Learned estimates of DFT results for possibly hypothetical materials (not simulated directly).

[ML-r²SCAN+rVV10] NaNd(CO₃)₂(111) surface (Pmc2₁, no. 26): surface energy σ = 0.86 J m⁻²
[ML-r2SCAN meta-GGA] Li₁₁ThMo₆O₂₄(01-1) surface (P1, no. 1): surface energy σ = 0.53 J m⁻²
[ML-r2SCAN meta-GGA] In4GeS4 (Pa-3), (201) surface: surface energy σ = 0.61 J m⁻²
[ML-r²SCAN+rVV10] Hf2CoCuGe2 (P3m1), (0001) surface: surface energy σ = 2.24 J m⁻²